Surrogate-model predictions

With ML-r2SCAN+rVV10, we obtain for Pt (100) (Fm-3m) on top of TaP (001) (I41md) a work of separation per unit area of 6.1 J/m².

Calculations on TiN (100) (Fm-3m) on top of CaPtF6 (11-20) (R-3) with ML-r2SCAN+rVV10 (remark: this method failed a lab check: work of separation) yield a work of separation per unit area of 2.6 J/m².

Calculations on P63/mmc Er(0001) on Fd-3m LuRh2(100) with ML-r2SCAN+rVV10 yield a work of separation per unit area of 3.8 J/m².

Calculations on PaAs (100) (Fm-3m) on top of HoTl (100) (Pm-3m) with ML-r2SCAN+rVV10 yield a work of separation per unit area of 2.3 J/m².

With ML-r2SCAN+rVV10, we obtain for Zr3AlN (010) (Cmcm) on top of Ni (111) (Fm-3m) a work of separation per unit area of 4.4 J/m².

Calculations on Ni3B (010) (Pnma) on top of CsN3 (101) (I4/mcm) with ML-r2SCAN+rVV10 (remark: this method failed a lab check: work of separation) yield a work of separation per unit area of 0.8 J/m².

Calculations on the interface between La (111) and Sr-ended SrSnO3 (010) with ML-r2SCAN+rVV10 (remark: this method failed a lab check: a work of adhesion's change between two substrates) yield an interface separation energy of 1.4 J/m².

With ML-r2SCAN+rVV10, we obtain for R-3 BiI3(01-12) on F-43m AlP(110) a work of separation per unit area of 0.4 J/m².

Calculations on Cr2AlC (0001) (P63/mmc) on top of Mo3Ga (110) (Pm-3n) with ML-r2SCAN+rVV10 yield a work of separation per unit area of 5.1 J/m².

With ML-r2SCAN+rVV10, we obtain for WC (10-11) (P-6m2) on top of LaCuO3 (01-12) (R-3c) a work of separation per unit area of 5.7 J/m².

Calculations on Li (111) (Im-3m) on top of TiSi2 (001) (Fddd) with ML-r2SCAN+rVV10 yield a work of separation per unit area of 1.8 J/m².

With ML-r2SCAN+rVV10, we obtain for CoSi2 (111) (Fm-3m) on top of ScAl3 (111) (Pm-3m) a work of separation per unit area of 2.6 J/m².